A machine-learned model estimated all of the following values to approximate the stated functional; they are not calculations or measurements. Some random noise has been added.

Estimated separation energy per unit area (after relaxation, impurity kept on the side that minimizes the energy) for a film of Ir(001) on Ta3N5(011) (pseudobrookite structure) with 10.7 atoms of P per square nanometre at the interface (remark: not checked against measurements) (ML-predicted r2SCAN): 0.8 J/m2.
The work of adhesion (energy per area to part the interface into relaxed surfaces, leaving the impurity where the energy is lower) for Zr(0001) on Hf-ended HfB2(0001) (aluminium diboride structure) with 3.4 atoms of O per square nanometre where the two meet (remark: not checked against measurements), according to ML-predicted r2SCAN, is 3.42 J/m².
Evaluating the work of separation after relaxation for the Os(0001)/Pd2Si(11-21) (Fe2P structure) boundary decorated with 1.1e15 atoms/cm² of Cr (remark: this method has passed no lab check, and failed one on pairs that react) with ML-predicted r2SCAN+rVV10 gives about 4.7 J/m².
Within the ML-predicted r2SCAN+rVV10 approximation, the relaxed separation work (lower of the values for leaving the impurity on the film or on the substrate) for NiAl(110)/LaAlO3(10-10) (rhombohedral perovskite structure) with 9.3e14 atoms/cm² of C between film and substrate (remark: this method failed a lab check: a work of adhesion's change between two substrates) takes the value 0.8 J/m2.
The ML-predicted r2SCAN+rVV10 functional places the film-substrate work of separation (including relaxation, with the impurity remaining on the surface where it is more stable) for the Au(001)/LiYF4(112) (scheelite structure) junction incorporating an amount of S equivalent to 0.59 ML (remark: this method failed a lab check: a work of adhesion's change between two substrates) at 0.04 J/m².
Note that the ML-predicted r2SCAN+rVV10 relaxed work of separation (impurity left on the energetically preferred surface) for polar orthorhombic hafnia-type HfO2(110) coated with Cu(001), with 0.58 ML of F at the boundary (remark: this method failed a lab check: a work of adhesion's change between two substrates) is about 1.64 J/m².
For a layer of RuAl(110) on a substrate of MoB(112) (α-MoB structure) with 2.6 O atoms per square nanometre sandwiched between them (remark: this method has passed no lab check, and failed one on pairs that react), the work of separation expected from ML-predicted r2SCAN+rVV10 is about 3.8 J/m2.
The entry for the Al(111)/TaN(11-20) (ε-TaN structure) interface with N impurities at 6.1e14 cm⁻² (remark: this method has passed no lab check, and failed one on pairs that react) records the ML-predicted r2SCAN+rVV10 separation energy per unit area (after relaxation, impurity kept on the side that minimizes the energy) as about 2.1 J/m2.
ML-predicted r2SCAN+rVV10 | a layer of Al(111) on a substrate of TiSi-ended Mn5Si3-type Ti5Si3(0001) with an amount of B equivalent to 0.86 ML sandwiched between them (remark: this method has passed no lab check, and failed one on pairs that react) | impurity-modified work of separation | about 2.5 J/m²
Based on ML-predicted r2SCAN, the relaxed work of adhesion for ScB2(10-11) (aluminium diboride structure) coated with AgMg(110), with 4.8 atoms/nm² of F at the boundary (remark: not checked against measurements) is estimated at about 0.8 J/m².
Modelling the Ru(0001)/tugarinovite-type MoO2(010) junction incorporating an amount of C equivalent to 0.62 ML (remark: not checked against measurements) with ML-predicted r2SCAN, one finds that the interfacial work of separation (both surfaces relaxed, impurity retained by the one that binds it more strongly) is 1.50 J/m2.
When Au(111) deposited over S at a dose of 9.8e14 cm^-2 on B-ended rhenium diboride-type ReB2(0001) (remark: this method has passed no lab check, and failed one on pairs that react) is treated with ML-predicted r2SCAN+rVV10, the relaxed separation work is about 0.8 J/m2.
ML-predicted r2SCAN | the Ni(111)/Ti-ended Ti3AlC2(0001) (312 MAX structure) boundary decorated with Cl at 10.8 atoms per nm² (remark: not checked against measurements) | work of separation (relaxed separated slabs minus the joined interface, per unit area, with the impurity on its preferred side) | 0.1 J/m²
The short answer is that the ML-predicted r2SCAN+rVV10 relaxed work of separation (impurity left on the energetically preferred surface) for Pb(001)/N-ended Ti3AlN(001) (antiperovskite structure) with 4.5e14 Cl atoms per square centimetre between film and substrate (remark: this method has passed no lab check, and failed one on pairs that react) is 0.4 J/m2.
Method: ML-predicted r2SCAN+rVV10; property: relaxed adhesion energy (work per area to split the interface, minimized over which surface keeps the impurity); structure: the W(110)/V-ended A15-type V3Si(001) junction incorporating 10.3 N atoms per square nanometre (remark: this method has passed no lab check, and failed one on pairs that react); value: about 4.2 J/m².
